Properties predicted by machine learning (not first-principles results).

GaN/a-Zn0.7Ho0.3O1.15 interface / ML-r²SCAN with hybrid band edges (remark: a learned potential made the glass; this method failed a lab check; 4f levels left out) / electron injection barrier -0.10 eV
Ru5Rh (space group Cm, #8), (001) surface plane / ML-r2SCAN meta-GGA / surface energy γ 2.83 J/m2